Surrogate-model predictions

compound & case & method & energy released by the reaction F_i(0) + Na_i(+1) → F_i–Na_i(+1) [eV] \\
\hline
monoclinic HfO2 & complex of a F interstitial and a Na_i interstitial & ML-predicted HSE06 & 0.45 \\